A machine-learned model estimated all of the following values to approximate the stated functional; they are not calculations or measurements. Some random noise has been added.

ML-predicted r2SCAN predicts the interfacial segregation energy for substitutional B at the plane of contact between YB12 (relaxed from COD 2310102) and Si(110) (remark: an idealized interface) to be about 0.0 eV.
For a system consisting of the Pt2Ge (Fe2P type)/Si(100) interface with the Mn_i defect (remark: an idealized interface), the ML-predicted r2SCAN segregation energy (best interface site versus semiconductor bulk, negative values favour pile-up) is -1.66 eV.
The best-site segregation energy for the Bi-on-Si substitution at the buried interface of a-Hf0.6Mg0.4O1.6-covered Si(100) (remark: an idealized interface; a learned potential made the glass), according to ML-predicted r2SCAN, is about -0.60 eV.
When interstitial W at the interface of Si(100) with an overlayer of Mo3Ge (remark: an idealized interface) is treated with ML-predicted r2SCAN, the segregation energy per dopant atom is -2.8 eV.
Checked the ML-predicted r2SCAN segregation energy (energy change on moving the dopant from inside the semiconductor to its most stable interface site) for substitutional C on the Ge site at the PdH (relaxed from COD 1539199)/Ge(110) interface (remark: an idealized interface) and got about -0.7 eV.
The table lists the ML-predicted r2SCAN interfacial segregation energy (energy at the preferred interface site, taking the semiconductor interior as zero) for an interface between TaRu and Si(111) containing one Al atom in an interstitial position (remark: an idealized interface) as about -2.10 eV.
The value we adopt for the ML-predicted r2SCAN segregation energy (best interface site versus semiconductor bulk, negative values favour pile-up) of a single N interstitial at the interface of Ni on Si(100) (remark: an idealized interface) is -1.96 eV.
Density functional theory with ML-predicted r2SCAN puts the segregation energy (final minus initial energy as the dopant leaves the semiconductor interior for the best interface site) for the Ti_i defect at the interface of a-ErLaO3 on Si(100) (remark: an idealized interface; a learned potential made the glass) at -6.9 eV.
The ML-predicted r2SCAN interface segregation energy for In substituting for Si at the junction of NbC and SiGe(110) (remark: an idealized interface) is -1.40 eV.
Within ML-predicted r2SCAN, the segregation energy (dopant energy at the best interface site minus that inside the semiconductor) for interstitial Ni sitting between the a-Ga0.7La0.3O1.5 film and the Si(100) surface (remark: an idealized interface; a learned potential made the glass) comes to 0.09 eV.
The ML-predicted r2SCAN value of the minimum segregation energy (interface minus semiconductor interior, at the most favourable site) for a single Bi atom replacing Si at the boundary between Si(100) and a film of a-Sn0.6Zn0.4O1.6 (remark: an idealized interface; a learned potential made the glass) is about -1.8 eV.
Note on an extra S atom between lattice sites at the junction of Zr5Pb3 and Si(100) (remark: an idealized interface): interface segregation energy (referenced to the dopant inside the semiconductor, negative if the best interface site attracts it) with ML-predicted r2SCAN is -3.6 eV.
When an interface between a-Dy2O3 and SiGe(100) containing the Cr interstitial (remark: an idealized interface; a learned potential made the glass) is treated with ML-predicted r2SCAN, the minimum segregation energy (interface minus semiconductor interior, at the most favourable site) is -2.52 eV.
Question: For Ge at a site normally held by Si at an interface site in the Cu2As (relaxed from COD 1527863)/Si(100) stack (remark: an idealized interface), what is the interface segregation energy in ML-predicted r2SCAN? Answer: 0.1 eV.
If you need the segregation energy (negative when the best interface site is more stable than a site inside the semiconductor) for interstitial Pd placed at the HfN-on-Si(100) interface (remark: an idealized interface), ML-predicted r2SCAN gives about -1.2 eV.
Note that the ML-predicted r2SCAN bulk-to-interface transfer energy (dopant energy at the best interface site minus that in the semiconductor) for As occupying one Ge site at an interface site in the a-PrYO3/Ge(100) stack (remark: an idealized interface; a learned potential made the glass) is -0.6 eV.
The ML-predicted r2SCAN result for the interfacial dopant segregation energy of the Cu interstitial sitting between the ErSi film and the SiGe(100) surface (remark: an idealized interface) is about -2.1 eV.
[ML-predicted r2SCAN] The interface segregation energy (referenced to the dopant inside the semiconductor, negative if the best interface site attracts it) for the a-Tm0.9Zn0.1O1.45/Ge(100) heterointerface hosting interstitial Na (remark: an idealized interface; a learned potential made the glass) is -2.9 eV.
